Formula; Symmetry; Case; Method; Remark; Result
Si0.96875Ge0.03125/Si0.25Ge0.75 heterojunction, (001) orientation, at the in-plane lattice constant of In0.375Al0.625As; -; -; ML-HSE06+SOC; this method failed a lab check; VBM of Si0.96875Ge0.03125 relative to Si0.25Ge0.75 -0.35 eV
single-layer GeSe/NiSi2 (110) interface; -; -; ML-r2SCAN+rVV10; -; ideal work of separation (unrelaxed) 0.72 J/m²
BiCuS2; Pnma; substitutional Cl on the S site, growth conditions giving the lowest defect formation energy; ML-r2SCAN+rVV10 with HSE06 band edges; further charges may be stable; formation energy ΔEf with the Fermi level at the center of the bandgap 0.51 eV
R-3m NaScO2(0001) on Pnnm RuSb2(010); -; -; ML-r2SCAN+rVV10; this method failed a lab check; work of separation per unit area 0.40 J/m²
SrBaAu2As2; P-62m; (20-21) surface; ML-r2SCAN+rVV10; -; γ_surf 0.84 J/m²
YAl4C3N; C2/m; -; ML-DFT (r2SCAN); -; high-frequency dielectric constant ε∞ (r2SCAN) 8.2
GdRhIn5; P4/mmm; -; ML-DFT (r2SCAN); -; formation enthalpy -0.54 eV atom⁻¹
rhombohedral KSmS2 (10-14) deposited on hexagonal BaAgP (0001); -; -; ML-r2SCAN+rVV10 with HSE06 band edges; 4f levels left out; VBM of KSmS2 relative to BaAgP -3.09 eV
Mg2Zn2Ga3Sb3; C2221; -; ML-DFT (r2SCAN); -; shear modulus G 29.8 GPa
PbMg7Hg4Zn4S16; I-4; -; ML-DFT (r2SCAN); -; electron effective mass m* 0.33 m0
LuYCu2O4; P-3m1; (10-12)-oriented surface; ML-DFT (r2SCAN); -; ionization potential 4.39 eV
Na4ScGa3S8; C2/m; -; ML-DFT (r2SCAN); -; electron effective mass m* 0.94 m0